1. BiCuTiO4 (P21/c): ML-HSE06 with spin-orbit coupling predicted bandgap energy 2.23 eV
2. Be3(PO4)2·2H2O (C2/c): ML-HSE predicted bandgap energy 8.03 eV